# Estimates from a network trained on simulations for materials that may not exist (not calculations)

* ScIn3 on ZnS(110): ML-r2SCAN with HSE06 band edges (remark: this method failed a lab check) n-type barrier height 1.10 eV
* Y8MgBe7V8O32 [No. 4]: ML-r2SCAN0 static k value 15.3
* amorphous Fe57Si30B9Co4: ML-r²SCAN (remark: a learned potential made the glass) density ρ 6.50 g/cc
* ZrFe2Ag4SnS8 [No. 36]: ML-HSE06 with spin-orbit coupling where it matters, over all directions average electron effective mass 3.5 m_0
* a-Si0.51Hf0.49O1.286N0.476: ML-r²SCAN (remark: a learned potential made the glass) static dielectric constant ε_0 11.8
* tetragonal Sn(101) deposited on orthorhombic PdSi(011): ML-r2SCAN+rVV10 (remark: this method failed a lab check) separation work 1.64 J m⁻²
* bilayer Zr5P2Hf4: ML-r2SCAN+rVV10 (remark: this method failed a lab check) interfacial work of separation 0.399 J m⁻²
* K2SrHf4Te2W2O20 [No. 7]: ML-r2SCAN+rVV10 estimated band gap 2.94 eV
* a-Si38S62: ML-r²SCAN (remark: a learned potential made the glass) static dielectric constant ε_0 5.08
* La4VCu3Bi2O14 [P42/m]: ML-r2SCAN+U shear modulus μ 48.7 GPa
* AlBiAu6O12 [No. 124]: ML-evGW0 estimated band gap 2.46 eV
* SrZr0.75Sn0.25O3/KNbO3 on LaScO3(001): an ML model of a dielectric-dependent hybrid + SOC (remark: this method failed a lab check) VBO (first layer relative to the second layer) -0.71 eV
* Ba9La2S12 [No. 12]: ML-r2SCAN+rVV10 shear modulus μ 26.0 GPa
* amorphous As88Ta7La5 oxynitride with 22% N: ML-HSE (remark: a learned potential made the glass) estimated bandgap energy with band tails included 3.39 eV
* trigonal SiO2(01-11)/cubic LaAlO3(100) interface: ML-r2SCAN+rVV10 with HSE06 band edges VBO (film relative to the substrate) -1.36 eV
* PrRu3B2 [No. 191]: ML-r²SCAN bulk modulus 224 GPa
* Hf4GeO3 [No. 11]: ML-r²SCAN direction-averaged coefficient of linear thermal expansion (CLTE) at 300 K 7.6 ppm/°C
* MnZnRhSb (1 1 1) surface [No. 216]: ML-r²SCAN surface energy σ 0.70 J m⁻²
* LiPdTe (1 0 0) surface [No. 216]: ML-r²SCAN work function Φ 4.42 eV
* amorphous 62.6Sc2O3–37.4BaO (mol%): ML-r²SCAN (remark: a learned potential made the glass) estimated bandgap energy with band tails included 3.80 eV
* BaZnTi2N4 (10-10) surface [No. 190]: ML-r²SCAN IP 3.34 eV
* Al0.6875Ga0.3125P/In0.5Al0.1875Ga0.3125As0.8125P0.1875 on GaAs(001): ML-HSE06 + SOC (remark: this method failed a lab check) CBO (second layer relative to the first layer) 0.05 eV
* CaAl4Se7 [Pmn21], Al on Ca's site: ML-DD-RSH-CAM (remark: further charges may be stable) (0/1+) donor level above the valence band 2.16 eV
* MgCoN [No. 131]: ML-r²SCAN free-carrier plasma frequency 1.86 eV
* Pd5Zn3Cd5S3 [No. 6]: ML-r2SCAN+rVV10 estimated band gap 0.00 eV
* amorphous 56.2La2O3–43.8TiO2 (mol%): ML-r²SCAN (remark: a learned potential made the glass) static dielectric constant ε_0 24.7
* V3Mn2Al3 [No. 71]: ML-r²SCAN shear modulus μ 77 GPa
* C12H24INaO6 [No. 148]: ML-HSE optical dielectric constant 2.43
* Mg8Si3Sn4TeP16 [No. 38], missing Sn atom (v_Sn): ML-r2SCAN with HSE06 band edges (remark: further charges may be stable) (0/1+) donor level above the valence band 0.58 eV
* Na4C14N21 [P4/nmm]: ML-r²SCAN bulk modulus 18.0 GPa
* Ge(TeO3)2 [No. 14], Sb-for-Ge substitution (Sb_Ge), growth conditions giving the lowest defect formation energy: ML-r2SCAN with HSE06 band edges (remark: further charges may be stable) formation energy (E_F = E_g/2) 0.01 eV
* RbScTe2 [No. 166]: ML-r²SCAN estimated band gap 1.16 eV